Rough figures, taken from calculations and perturbed at random

compound	space group	case	method	pair binding energy (Al_Hf(0) + Cu_i(+3) → Al_Hf–Cu_i(+3)) [eV]
monoclinic HfO2	P21/c	single Cu interstitial paired with the Al_Hf substitutional defect at nearest-neighbour distance	approximate HSE06	1.42